Calculated results with some random noise added

crystal; space group; case; method; remark; result
HfZrO4; Pc; Hf vacancy with W at a site normally held by Hf as its nearest neighbour, an ordered alloy; approximate HSE06; "W_Hf–v_Hf(-4) may not be converged; W_Hf–v_Hf can rearrange into a lower defect; a level of W_Hf–v_Hf may be missing"; ε(-3/-4) − E_V 4.01 eV
monoclinic ZrO2; -; Ca_Zr substitution paired with an oxygen vacancy; approximate HSE06; "the host may rearrange around Ca_Zr–v_O(+2); a lower state of Ca_Zr–v_O(+2) may be missing"; ε(+2/0) above the valence band maximum 1.28 eV
4H-SiC; -; oxygen on the carbon site next to a vacant silicon site; approximate HSE06; -; location of ε(-1/-2) above the valence band edge 2.58 eV
wurtzite GaN; -; vacancy of Ga next to a vacancy of N; approximate HSE06; -; (0/-1) level measured from the valence band maximum 1.23 eV
zinc-blende InP; F-43m; complex of C on the P site and a V_In vacancy; approximate HSE06; "C_P–v_In(0) can rearrange into a lower defect; C_P–v_In can rearrange into a lower defect"; location of ε(0/-3) above the valence band edge 1.19 eV
monoclinic HfO2; -; Al on Hf's site next to Ta on Hf's site; approximate HSE06; -; ε(0/-1) above the valence band maximum 5.15 eV
hexagonal La2O3; -; V_La defect as a nearest neighbour of a single F atom replacing O; approximate HSE06; "the host may rearrange around F_O–v_La(0); F_O–v_La can rearrange into a lower defect"; ε(0/-2) referenced to the valence band edge 1.33 eV
beta-Ga2O3; C2/m; substitutional S on the O site in the first coordination shell of the V_O defect; approximate HSE06; -; transition level for +2/0 relative to the VBM 2.7 eV